{"compound": "Ca3WO6(010)/Rh2O3(100)", "method": "ML-r2SCAN+rVV10 with HSE06 band edges", "valence band offset of Ca3WO6 with respect to Rh2O3 [eV]": -1.69}
{"compound": "Bi2Te2Se(0001)/ZrS2(0001)", "method": "ML-r2SCAN+rVV10 with HSE06 band edges", "valence band offset of Bi2Te2Se with respect to ZrS2 [eV]": 1.22}
{"compound": "R-3m Sr3P2O8(0001) on Cm ScAl3N4(010) [wurtzite (11-20)]", "method": "ML-r2SCAN+rVV10 with HSE06 band edges", "valence band offset of Sr3P2O8 with respect to ScAl3N4 [eV]": -1.82}
{"compound": "Fm-3m PbS(100) on P4mm BaTiO3(110), fit 2", "method": "ML-r2SCAN+rVV10 with HSE06 band edges", "valence band offset of PbS with respect to BaTiO3 [eV]": 2.71}